Machine-learning estimates, not calculations

* monoclinic hafnium oxide (P2_1/c), P–Ti defect pair (P_Hf–Ti_Hf): ML-estimated DFT-HSE06 (remark: shallow levels aren't counted) ε(2−/0) − Ev 4.24 eV
* 4H-silicon carbide, Sb–vacancy defect pair (Sb_Si–V_Si): ML-estimated DFT-HSE06 (remark: shallow levels aren't counted) ε(3−/2−) − Ev 2.76 eV
* α-quartz silica, Ga–Be defect pair (Ga_Si–Be_i): ML-estimated DFT-HSE06 (remark: shallow levels aren't counted) ε(−/+) − Ev 6.12 eV
* monoclinic ZrO2 (P21/c), Ga on Zr's site next to Li on Zr's site: surrogate DFT-HSE06 (remark: shallow levels aren't counted) ε(4−/2−) − Ev 2.16 eV
* α-Al2O3 (R-3c), Ge on Al's site next to interstitial vanadium (V, which isn't a vacancy): ML-DFT-HSE06 (remark: shallow levels aren't counted) ε(2+/3+) − Ev 3.5 eV
* wurtzite AlN (P63mc), Be on Al's site next to C on Al's site: surrogate DFT-HSE06 (remark: shallow levels aren't counted) ε(0/+) − Ev 1.04 eV
* rutile titanium dioxide, Sn–F defect pair (Sn_Ti–F_i): estimated DFT-HSE06 (remark: shallow levels aren't counted) ε(0/+) − Ev 0.43 eV
* β-silicon nitride (P6_3/m), Be–K defect pair (Be_Si–K_Si): surrogate DFT-HSE06 (remark: shallow levels aren't counted) acceptor ionization energy (−/0) 1.27 eV
* diamond (carbon), Cd–Mg defect pair (Cd_C–Mg_C): ML-predicted DFT-HSE06 (remark: shallow levels aren't counted) ε(+/2+) − Ev 0.02 eV
* cubic indium oxide, Zr–Ni defect pair (Zr_In–Ni_i): ML-DFT-HSE06 (remark: shallow levels aren't counted) ε(2+/3+) − Ev 1.69 eV
* monoclinic gallium oxide, Ni–C defect pair (Ni_Ga–C_i): estimated DFT-HSE06 (remark: shallow levels aren't counted) acceptor ionization energy (−/0) 3.78 eV
* InGaZnO4 (P2/m), Ge on Ga's site next to interstitial Fe, an ordered alloy: surrogate DFT-HSE06 (remark: shallow levels aren't counted) ε(+/2+) − Ev 2.39 eV
* fluorite calcium fluoride, B–Ga defect pair (B_Ca–Ga_F): ML-DFT-HSE06 (remark: shallow levels aren't counted) ε(3+/5+) − Ev 2.87 eV
* Si2N2O (disilicon dinitride oxide) (Cmc2_1), As–Be defect pair (As_Si–Be_Si): estimated DFT-HSE06 (remark: shallow levels aren't counted) acceptor ionization energy (−/0) 1.07 eV
* hexagonal gallium nitride, F–Sr defect pair (F_N–Sr_Ga): surrogate DFT-HSE06 (remark: shallow levels aren't counted) ε(−/+) − Ev 3.04 eV
* 2H-molybdenum disulfide (P6_3/mmc), N–Sr defect pair (N_S–Sr_Mo): ML-DFT-HSE06 (remark: shallow levels aren't counted) ε(3−/2−) − Ev 1.41 eV
* ordered Hf0.5Zr0.5O2 (Pc), As–Cu defect pair (As_Zr–Cu_i), ordered arrangement of the alloy atoms: ML-DFT-HSE06 (remark: shallow levels aren't counted) ε(2−/0) − Ev 4.47 eV
* hexagonal La2O3 (P-3m1), S on O's site next to Zr on La's site: surrogate DFT-HSE06 (remark: shallow levels aren't counted) ε(3+/5+) − Ev 1.46 eV
* h-boron nitride, defect pair of a zinc substitutional on boron and a fluorine substitutional on nitrogen: ML-DFT-HSE06 (remark: shallow levels aren't counted) ε(0/+) − Ev 3.75 eV
* rutile tin dioxide (P4_2/mnm), Mg–Mg defect pair (Mg_Sn–Mg_Sn): ML-predicted DFT-HSE06 (remark: shallow levels aren't counted) ε(3−/2−) − Ev 2.18 eV
* rhombohedral LaAlO3 (R-3c), Ga on La's site next to Na on La's site: estimated DFT-HSE06 (remark: shallow levels aren't counted) ε(4−/2−) − Ev 4.84 eV
* zinc-blende SiGe (F-43m), Au on Ge's site next to B on Ge's site, an ordered alloy: ML-DFT-HSE06 (remark: shallow levels aren't counted) ε(2−/−) − Ev 0.65 eV
* diamond cubic silicon (Fd-3m), Co–F defect pair (Co_i–F_i): estimated DFT-HSE06 (remark: shallow levels aren't counted) ε(0/2+) − Ev 0.26 eV
* zincblende zinc sulfide, As–Na defect pair (As_S–Na_Zn): ML-predicted DFT-HSE06 (remark: shallow levels aren't counted) ε(+/2+) − Ev 0.11 eV
* ZB indium phosphide, Ta–Te defect pair (Ta_In–Te_P): ML-DFT-HSE06 (remark: shallow levels aren't counted) ε(+/2+) − Ev 0.62 eV
* MgO (magnesium oxide) (Fm-3m), N–Re defect pair (N_O–Re_Mg): estimated DFT-HSE06 (remark: shallow levels aren't counted) ε(0/+) − Ev 4.19 eV
* Cu2O (Pn-3m), C on O's site next to C on O's site: estimated DFT-HSE06 (remark: shallow levels aren't counted) ε(+/2+) − Ev 0.06 eV